1L ZrS3 supported on MoSi2(110) by ML-r2SCAN+rVV10 with HSE06 band edges (remark: this method failed a lab check) -> barrier height ΦBn 0.10 eV
1L WSSe (Se side down) supported on TiN(110) by ML-r2SCAN+rVV10 with HSE06 band edges (remark: this method failed a lab check) -> barrier height ΦBn 0.47 eV
1L MoSSe (S side down) supported on Sb(0001) by ML-r2SCAN+rVV10 with HSE06 band edges (remark: this method failed a lab check) -> barrier height ΦBn 0.13 eV
1L MoSe2 supported on TiTe2 by ML-r2SCAN+rVV10 with HSE06 band edges (remark: this method failed a lab check) -> barrier height ΦBn 1.15 eV